the In$_{0.0625}$Ga$_{0.9375}$As$_{0.5}$P$_{0.5}$/Ge heterojunction on Si(110) was studied in ML-HSE06+SOC (remark: this method failed a lab check), where its band offset CBM(second layer) − CBM(first layer) equals -0.3 eV.
Within ML-HSE06+SOC, the AlAs$_{0.375}$P$_{0.625}$/In$_{0.125}$Ga$_{0.875}$P heterojunction on In$_{0.125}$Ga$_{0.875}$P(001) (remark: this method failed a lab check) is found to have a band offset CBM(second layer) − CBM(first layer) of 0.5 eV.
Within ML-HSE06+SOC, the Al$_{0.25}$Ga$_{0.75}$P$_{0.1875}$Sb$_{0.8125}$/In$_{0.0625}$Ga$_{0.9375}$As$_{0.0625}$Sb$_{0.9375}$ heterojunction on GaSb(001) (remark: this method failed a lab check) is found to have a band offset CBM(second layer) − CBM(first layer) of -0.2 eV.
Within ML-HSE06+SOC, In0.75Al0.25As0.75Sb0.25/GaSb on InAs(001) (remark: this method failed a lab check) is found to have a band offset CBM(second layer) − CBM(first layer) of 0.5 eV.
Within ML-HSE06+SOC, the Mg$_{0.3125}$Zn$_{0.6875}$O/In$_{0.375}$Al$_{0.625}$N heterojunction on ZnO(0001) (remark: this method failed a lab check) is found to have a band offset CBM(second layer) − CBM(first layer) of -0.4 eV.
Within ML-HSE06+SOC, the In$_{0.0625}$Ga$_{0.9375}$As/Al$_{0.125}$Ga$_{0.875}$As$_{0.8125}$Sb$_{0.1875}$ heterojunction on GaAs(001) (remark: this method failed a lab check) is found to have a band offset CBM(second layer) − CBM(first layer) of 0.2 eV.
the As$_{0.8125}$Au$_{0.1875}$/Si$_{0.28125}$Ge$_{0.71875}$ heterojunction on GaAs(001) was studied in ML-HSE06+SOC (remark: this method failed a lab check), where its band offset CBM(second layer) − CBM(first layer) equals 0.3 eV.
the Hg$_{0.0625}$Mg$_{0.5}$Cd$_{0.4375}$Se/Al$_{0.25}$Ga$_{0.75}$As heterojunction on Ge(110) was studied in ML-HSE06+SOC (remark: this method failed a lab check), where its band offset CBM(second layer) − CBM(first layer) equals 0.4 eV.
the Al$_{0.125}$Ga$_{0.875}$As$_{0.375}$Sb$_{0.625}$/In$_{0.8125}$Al$_{0.1875}$As$_{0.125}$P$_{0.875}$ heterojunction on GaSb(001) was studied in ML-HSE06+SOC (remark: this method failed a lab check), where its band offset CBM(second layer) − CBM(first layer) equals 0.0 eV.
Within ML-HSE06+SOC, In0.5Al0.5P/MgS0.8125Se0.1875 on GaAs(001) (remark: this method failed a lab check) is found to have a band offset CBM(second layer) − CBM(first layer) of 0.3 eV.
the Zn$_{0.8125}$Mg$_{0.1875}$S$_{0.3125}$Se$_{0.6875}$/AlAs$_{0.375}$P$_{0.625}$ heterojunction on Ge(110) was studied in ML-HSE06+SOC (remark: this method failed a lab check), where its band offset CBM(second layer) − CBM(first layer) equals 0.0 eV.
GaSb/Al0.25Ga0.75Sb on In0.875Al0.125As(001) was studied in ML-HSE06+SOC (remark: this method failed a lab check), where its band offset CBM(second layer) − CBM(first layer) equals 0.2 eV.
the In$_{0.125}$Ga$_{0.875}$As/Al$_{0.6875}$Ga$_{0.3125}$As$_{0.8125}$Sb$_{0.1875}$ heterojunction on GaSb(001) was studied in ML-HSE06+SOC (remark: this method failed a lab check), where its band offset CBM(second layer) − CBM(first layer) equals 0.8 eV.
Within ML-HSE06+SOC, In0.125Ga0.875As0.1875Sb0.8125/AlAs on In0.048Ga0.952As(001) (remark: this method failed a lab check) is found to have a band offset CBM(second layer) − CBM(first layer) of 0.0 eV.
Within ML-HSE06+SOC, Al0.875Ga0.125As0.3125Sb0.6875/GaAs0.75Sb0.25 on Hg0.1875Mg0.8125Se(001) (remark: this method failed a lab check) is found to have a band offset CBM(second layer) − CBM(first layer) of -0.7 eV.
the GaAs$_{0.375}$P$_{0.625}$/AlAs$_{0.5}$P$_{0.5}$ heterojunction on AlAs$_{0.5}$P$_{0.5}$(001) was studied in ML-HSE06+SOC (remark: this method failed a lab check), where its band offset CBM(second layer) − CBM(first layer) equals -0.4 eV.